Surrogate-model predictions for possibly hypothetical materials (not calculations)

Crystal & Space group & System & Method & Remark & Formation energy with the Fermi level at midgap [eV] \\
\hline
Ga6AlSb6As3 & I-42d, No. 122 & As vacancy defect (VAs), defect formation energy minimized over growth conditions & ML-r²SCAN+rVV10 with HSE06 band edges & further charges may be stable & 2.29 \\
Ga2Cu2Se3S & C2, No. 5 & Pd substituting for Ga (PdGa), defect formation energy minimized over growth conditions & ML-r²SCAN with HSE06 band edges & further charges may be stable & 1.25 \\